Surrogate-model predictions

crystal	theory	remark	ideal work of separation [J/m2]
Bi2SiO5 (100) [Cmc21]/ZnO (11-20) [P63mc] interface	ML-estimated r2SCAN+rVV10	-	2.2
Ti2O (10-10) [P-3m1]/MgCl2 (0001) [P-3m1] interface	ML-estimated r2SCAN+rVV10	this method failed a lab check: work of separation	0.4